1. junction between Hg₀.₃₇₅Zn₀.₃₇₅Cd₀.₂₅S₀.₁₂₅Se₀.₅₆₂₅Te₀.₃₁₂₅ and AlAs₀.₂₅Sb₀.₇₅, strained to CdSe₀.₈₁₂₅Te₀.₁₈₇₅ (110): ML-HSE06+SOC (remark: this method failed a lab check) valence band lineup (first layer measured from the second layer) -0.48 eV
2. amorphous Zn65Ni35 at 2.298 g/cm³: ML-r²SCAN (remark: a learned potential made the glass) ε(0) 16.6
3. F-43m CdS(110) on Fd-3m La2Hf2O7(110), fit 2: ML-r²SCAN+rVV10 with HSE06 band edges valence band lineup (film measured from the substrate) 1.10 eV
4. Ta₂TeO₈(001) slab (space group P2₁/c, No. 14): ML-r²SCAN surface energy γ 1.13 J m⁻²
5. Au₂PdS₂O₈ (space group P1̄, No. 2): ML-r²SCAN high-frequency dielectric constant ε_∞ 3.88
6. Ima2 Ba2In2O5(100) on I-42d CuInSe2(110), fit 2: ML-r²SCAN+rVV10 with HSE06 band edges valence band lineup (film measured from the substrate) -0.43 eV
7. GaAs(001) contacted by AgZn: ML-r²SCAN interface energy 0.79 J m⁻²
8. Al₃CuLi₄O₈ (space group R3̄m, No. 166): ML-r²SCAN predicted bandgap energy 1.37 eV
9. amorphous In₀.₄₄Sn₀.₂₆Mg₀.₁₈Ge₀.₁₂O₁.₆: ML-r²SCAN (remark: a learned potential made the glass) ε(0) 14.1
10. Al₃Ti₃C (space group Fd3̄m, No. 227): ML-r²SCAN predicted bandgap energy 0.00 eV
11. Ga₂MoTi₃ (space group P3̄m1, No. 164): ML-r²SCAN, quasi-harmonic to first order r²SCAN orientation-averaged coefficient of linear thermal expansion at 300 K 8.2 ppm/°C
12. Ag₃Ni₃Cu₁₅Zn₄Zr₃ (space group R3m, No. 160): ML-r²SCAN bulk modulus K 147 GPa
13. Lu₅KS₈ (space group C2/m, No. 12): ML-r²SCAN+rVV10 predicted bandgap energy 2.30 eV
14. AlZn₂AuCa(152) slab (space group Imm2, No. 44): ML-r²SCAN surface energy γ 0.98 J m⁻²
15. hafnium triselenide (space group P2₁/m, No. 11): ML-r²SCAN+rVV10 (remark: without LO-TO splitting) highest Γ-point phonon frequency 282 cm^-1
16. MoPdP (space group P-62m), Mo and Pd on each other's sites, charge: 0: ML-r²SCAN E_f (close antisite pair) 1.07 eV
17. GaTiHfC (space group P3̄m1, No. 164): ML-DFT-LDA bulk modulus K 158 GPa
18. Sr₃P₂O₈(011̄2) on Bi₂In₄S₉(101), coincidence cell 3: ML-r²SCAN+rVV10 with HSE06 band edges valence band lineup (film measured from the substrate) -1.87 eV
19. K4Ge4TaV3O20 (space group P21): ML-r²SCAN G-modulus 24.6 GPa
20. TlTm₃Hf₃GeN₂(011̄2) slab (space group R3̄m, No. 166): ML-r²SCAN+rVV10 surface energy γ 1.74 J m⁻²
21. YMg(100) on a Sb(011̄5) substrate: ML-r²SCAN+rVV10 (remark: this method failed a lab check) interface separation energy 2.48 J m⁻²
22. monolayer α-In2Se3 (tetrahedral In down) on MoSi2(110): ML-r²SCAN+rVV10 W_ad (unrelaxed) 1.41 J m⁻²
23. Nb₃InO₆(210) slab (space group P4/mmm, No. 123): ML-r²SCAN surface energy γ 0.70 J m⁻²
24. lanthanum aluminum germanide(010) slab (space group Cmcm, No. 63): ML-r²SCAN work function φ 2.87 eV
25. amorphous Si17Ga14Se69: ML-HSE (remark: a learned potential made the glass) predicted energy gap excluding band tails 2.39 eV
26. junction between CaSnO₃ and K₀.₅Ag₀.₅Ta₀.₂₅Nb₀.₇₅O₃, strained to LaGaO₃ (001): an ML model of a dielectric-dependent hybrid+SOC (remark: this method failed a lab check) valence band lineup (first layer measured from the second layer) -1.25 eV
27. ZnAg₆Mg₅ (space group Cmce, No. 64): ML-r²SCAN predicted bandgap energy 0.00 eV
28. Zn₄H₂SCl₄ (space group Cmc2₁, No. 36): ML-r²SCAN G-modulus 9.6 GPa
29. SrSb₂ (space group I4/mcm, No. 140), Sr diffusion via vacancies, ion charge: 2, path: the easiest: ML-HSE06 on a learned potential's paths activation barrier for hopping 0.89 eV
30. amorphous HfO₂/Pt₃Sn interface: ML-r²SCAN (remark: a learned potential made the glass; this method failed a lab check) WF_eff 4.77 eV
31. GaCu₂SrS₄ (space group I4̄2m, No. 121): ML-HSE predicted bandgap energy 0.00 eV
32. BiCs₃Te₃ (space group P2₁3, No. 198), at a temperature of 300 K: ML-r²SCAN+rVV10 phonon thermal conductivity of the isotopically pure crystal 0.240 W/(m K)